Estimated by a model fitted to DFT

When Zr migration by the vacancy mechanism in SiC in F-43m (3C, on C's site, paired with a vacancy of C, charge -1) is calculated with ML-estimated r2SCAN meta-GGA, the migration barrier is 4.85 eV. When the N–vacancy pair moving on the O sublattice in polar orthorhombic hafnium oxide (charge state +3) is calculated with ML-estimated r2SCAN meta-GGA, the migration barrier is 1.18 eV. We ran surrogate HSE06 hybrid DFT on diffusion of interstitial I in tetragonal zirconia (charge state -1) and found that its migration barrier is 1.14 eV. When diffusion of interstitial Mn in corundum alumina (charge state 0) is calculated with estimated r2SCAN meta-GGA, the migration barrier is 2.33 eV. We ran ML-estimated r2SCAN meta-GGA on Nb migration by the interstitial mechanism in Si in Fd-3m (diamond-cubic, charge 0) and found that its migration barrier is 2.26 eV. When diffusion of interstitial Co in ordered zincblende SiGe (charge state 0) is calculated with estimated r2SCAN meta-GGA, the migration barrier is 0.42 eV. We ran ML-estimated r2SCAN meta-GGA on diffusion of interstitial Mo in bixbyite indium oxide (charge state +4) and found that its migration barrier is 1.8 eV. We ran ML-predicted r2SCAN meta-GGA on diffusion of interstitial Ag in wurtzite gallium nitride (charge state +2) and found that its migration barrier is 0.8 eV.